Surrogate-model predictions

Pb(111) [Fm-3m] on an Ir(100) [Fm-3m] substrate | surrogate r2SCAN+rVV10 | work of separation: 3.4 J/m²
C2/c SnNb2O6(100) on R-3c LaAlO3(0001) | surrogate r2SCAN+rVV10 | work of separation: 0.9 J/m²
Mo2C(111) [Pbcn] on an IrO2(100) [P4_2/mnm] substrate | surrogate r2SCAN+rVV10 | work of separation: 4.2 J/m²
LaNi2(100) [Fd-3m] on an AlGaAs2(001) [P-4m2] [zincblende (100)] substrate | surrogate r2SCAN+rVV10 (remark: this method failed a lab check: work of separation) | work of separation: 2.4 J/m²